| Crystal | Space group | System | Theory | Lattice thermal conductivity (k$_L$) [W m⁻¹ K⁻¹] |
|---|---|---|---|---|
| Li$_2$ZnGeTe$_4$ | Pmn2$_1$ | at 300 kelvin | ML-r2SCAN meta-GGA | 3.7 |
| SrCa$_2$Sc$_6$O$_{12}$ | P$\bar{3}$ | at 300 kelvin | ML-r2SCAN+U | 3.7 |
| MgAlCrO4 | P21 | at 300 K | ML-r2SCAN+U | 26.5 |
| HfScO$_3$ | Pn$\bar{3}$ | at 300 kelvin | ML-r2SCAN+U | 7.6 |
| CsCaF$_3$ | Pm$\bar{3}$m | at 300 kelvin | ML-r2SCAN+U | 2.68 |
| CaAl$_2$Te$_4$ | P4/nbm | at 300 kelvin | ML-r2SCAN+rVV10 | 1.66 |
| BiPtSbO6 | P-31c | at T = 300 K | ML-r2SCAN meta-GGA | 7.7 |
| BaPbW$_3$O$_8$ | P2$_1$/c | at 300 kelvin | ML-r2SCAN+U | 2.20 |